Li₂Hf₃OF₁₂ (R3̄m, #166) was studied in ML-r2SCAN (remark: without LO-TO splitting), where its top optical phonon equals 692 cm⁻¹. Mg3HfTi2N6 (P1) was studied in ML-PBEsol (remark: without LO-TO splitting), where its top optical phonon equals 696 cm⁻¹. Within ML-r2SCAN, Lu₂Pt₂O₇ (P2₁/c, #14) (remark: without LO-TO splitting) is found to have a top optical phonon of 729 cm⁻¹. Within ML-r2SCAN, HfTi₃B₈ (P6/mmm, #191) (remark: without LO-TO splitting) is found to have a top optical phonon of 847 cm⁻¹.